Estimated by a model fitted to DFT

Calculations on Mo(i), q = +3 in Sc2O3 (bixbyite) with ML-HSE06 yield a hopping barrier for long-range diffusion of 2.39 eV.
Calculations on interstitial Co paired with N substituting for Si at nearest-neighbour distance in 4H-SiC with surrogate HSE06 yield a binding energy (positive if they attract) (N_Si(+1) + Co_i(+2) → N_Si–Co_i(+3)) of -0.28 eV.
With ML-HSE06, we obtain for Li replacing a Hf atom paired with interstitial Fe in HfO2 (Pca21) a binding energy associated with Li_Hf(0) + Fe_i(+3) → Li_Hf–Fe_i(+3) of 2.21 eV.
Calculations on the Be_Al-F_O complex in α-Al2O3 with estimated HSE06 (remark: shallow levels aren't counted) yield a 0/-2 level below the conduction band minimum of 0.15 eV.